Cu2Zn2O3 [I4_1/amd, #141]; ML-DFT (r2SCAN); K0: 121 GPa